Estimates, from a fitted model

# ML-estimated bandgap [eV]
CoBiS: 0.14
CoBr1.2F0.8 (R-3m, #166): 3.93
Cs2NaAlI3Br3: 4.34
SnGaO4N: 3.12
ZnCu2Sn0.34Ge0.66S4: 1.89
MnSnN2: 1.32
Ba2AsF: 1.38
Y4AlSbS9 (Aea2, #41): 2.22
RuS1.9305O0.0195: 1.38
Ho3PON3.92I0.08 (I4/mcm, #140): 3.22
Cs4PbF6: 5.56
Cu6Ge6H10.8O24F1.2: 3.45
Ca3CdPbO6: 2.79
Ag2HgGeS4: 1.82
LaLuMnSe4: 1.53
Cu2ZnSn0.52Si0.48S4: 1.99